{"compound": "Cs3CeAc2Se6", "space_group": "C2/m", "method": "ML-r²SCAN+rVV10", "ΔE_f [eV per atom]": -2.07}